{"compound": "Rb6HgSe4", "space_group": "P63mc", "method": "ML-r2SCAN+rVV10", "remark": "without LO-TO splitting", "top zone-centre optical mode [cm^-1]": 155}
{"compound": "Fm-3m CaF2(111) on R-3 YI3(0001)", "method": "ML-r2SCAN+rVV10 with HSE06 band edges", "valence band offset Ev(film) − Ev(substrate) [eV]": -2.82}
{"compound": "a-Ti0.84B0.16O1.92", "method": "ML-r2SCAN+rVV10", "remark": "a learned potential made the glass", "mass density (ρ) [g/cc]": 3.66}
{"compound": "ZnCO3", "space_group": "#167", "system": "nitrogen on the oxygen site", "method": "ML-r2SCAN with HSE06 band edges", "remark": "further charges may be stable", "acceptor ionization energy (0/-1) [eV]": 2.56}
{"compound": "Sc2Se3", "space_group": "#70", "system": "(010) slab", "method": "ML-DFT (r2SCAN)", "energy of hydrogen adsorption with the regularized-restored SCAN (r²SCAN) functional [eV]": 0.76}
{"compound": "Gd2MgZrO6", "space_group": "#2", "method": "ML-r2SCAN+U", "formation energy [eV atom⁻¹]": -3.63}
{"compound": "Mg2CdSe3", "space_group": "#43", "method": "ML-DFT (r2SCAN)", "ion-clamped dielectric constant": 4.84}
{"compound": "AgCuAl2Se4", "space_group": "#121", "system": "(112) slab", "method": "ML-r2SCAN+rVV10", "valence band maximum below the vacuum level [eV]": 5.52}
{"compound": "Zn3SiO5", "space_group": "#130", "system": "oxygen vacancy", "method": "ML-r2SCAN with HSE06 band edges", "remark": "further charges may be stable", "ε(+1/0) − Ev [eV]": 2.83}
{"compound": "amorphous SiO2/HfO2 gate stack with 50% Dy–50% Na oxide dipole layer", "method": "ML-DFT (r2SCAN)", "remark": "a learned potential made the glass; this method failed a lab check; the HfO2 is largely crystalline", "change in threshold voltage [V]": -1.079}
{"compound": "V3Ge/ZnSe (001) Schottky junction", "method": "ML-DFT (r2SCAN)", "interfacial energy per unit area (γ_int) [J/m²]": 0.92}
{"compound": "CsYTe2", "space_group": "#194", "system": "(10-11) slab, from the bulk band edges", "method": "ML-hybrid DFT (HSE06)", "valence band maximum below the vacuum level [eV]": 4.09}
{"compound": "Cs3La2NpS6", "space_group": "#2", "method": "ML-r2SCAN+rVV10", "me* [m₀]": 0.64}
{"compound": "CoPd2Pt8", "space_group": "#12", "method": "ML-DFT (r2SCAN)", "Drude plasma energy ħΩ_p [eV]": 4.36}
{"compound": "Ni3Ge", "space_group": "#221", "system": "(111) slab", "method": "ML-RPBE", "ΔE_ads(OH) at the RPBE level [eV]": 0.00}
{"compound": "MgSc2HfSe6", "space_group": "#146", "method": "ML-DFT (r2SCAN)", "bulk modulus [GPa]": 67}